# ML estimates for possibly hypothetical materials (not first-principles results)

| formula | symmetry | method | upper limit of the phonon spectrum [cm^-1] |
|---|---|---|---|
| SrMgTaN3 | Cmcm, no. 63 | ML-r2SCAN meta-GGA | 875 |
| ThMg5Bi4 | P-3m1, no. 164 | ML-r2SCAN+rVV10 | 240 |